Formula; Functional; Interfacial energy σ [J/m^2]
WN on AlGaSb2(001); ML-DFT-r2SCAN; -1.38
Co2Si on 4H-SiC(000-1); ML-DFT-r2SCAN; 1.95
V2C on GaAs(110); ML-DFT-r2SCAN; 1.56
Sc3RuC4 on AlGaSb2(110); ML-DFT-r2SCAN; 0.18
YGe on GaN(000-1); ML-DFT-r2SCAN; 0.98
ErBi on SiGe(110); ML-DFT-r2SCAN; 0.75
TiGe2 on CdS(10-10); ML-DFT-r2SCAN; 0.44
RhO2 on BeTe(110); ML-DFT-r2SCAN; -4.36
HfNi2Ga on GaAs(001); ML-DFT-r2SCAN; 0.70
Hf2Pd on InGaP2(001); ML-DFT-r2SCAN; -0.23
Ca5Si3 on β-Ga2O3(001); ML-DFT-r2SCAN; -2.70
Hf3Ge2 on β-Ga2O3(100); ML-DFT-r2SCAN; -2.52
RhPb on InAlP2(110); ML-DFT-r2SCAN; 0.37
Er on CdTe(001); ML-DFT-r2SCAN; -1.71
CoGa3 on ZnSe(001); ML-DFT-r2SCAN; 0.73
CoAl on AlGaN2(0001); ML-DFT-r2SCAN; 1.76
MoAl5 on 4H-SiC(0001); ML-DFT-r2SCAN; 1.73
NbB2 on 6H-SiC(0001); ML-DFT-r2SCAN; 1.38
MnB on Si(001), with O segregated at the interface; ML-DFT-r2SCAN; 1.62
NbS on CdZnTe2(001); ML-DFT-r2SCAN; 0.08
ErS on InGaAs2(001); ML-DFT-r2SCAN; 0.14
Pt3In on AlGaAs2(001); ML-DFT-r2SCAN; 0.09
Gd5Si3 on BeTe(001); ML-DFT-r2SCAN; -0.57
ScAg4 on AlGaN2(000-1); ML-DFT-r2SCAN; 0.85